Output of a DFT surrogate for real and hypothetical materials

Ir(001)/Ti-terminated Ti2GaC(0001) (211 MAX structure) by ML-r2SCAN+rVV10 (remark: this method failed a lab check) => work of separation 6.59 J/m²
Rb2BiYTe4 (P2/m, no. 10) by ML-HSE => estimated band gap 2.06 eV
A15 W, single zirconium impurity atom by ML-r²SCAN => heat of solution from its element 0.54 eV
(110)-oriented Co21C6As2 surface (Fm-3m, no. 225) by ML-r²SCAN => surface energy 2.23 J/m²
Y3RuZn3Sn2 (P-62m, no. 189), neutral vacant Zn site (VZn), Zn-rich limit by ML-r²SCAN => formation energy 1.39 eV
SrMnSn2O6 (C2/c, no. 15) by ML-HSE => electronic permittivity 3.60
CeSnGeTe2Pt2 (Pmm2, no. 25) by ML-r2SCAN+rVV10 => bulk modulus 91 GPa
ScRhC2 (P4/nmm, no. 129) by ML-r2SCAN, quasi-harmonic to first order => mean linear thermal expansion at 300 K by r2SCAN 7.4 10⁻⁶/K
Mg2C (P-31m, no. 162) by ML-r²SCAN => estimated band gap 0.39 eV
Zn3BeSe4 (I-42m, no. 121), Va_{Zn} migration, ion charge: 2, path: the easiest by ML-HSE06 on a learned potential's paths => migration barrier 1.10 eV
ML Bi2Se3/Rh(111) interface by ML-r2SCAN+rVV10 with HSE06 band edges (remark: this method failed a lab check) => electron barrier -0.66 eV
a-Hf0.69Sr0.31O1.23N0.31 by ML-r2SCAN+rVV10 (remark: a learned potential made the glass) => formation energy -3.19 eV/atom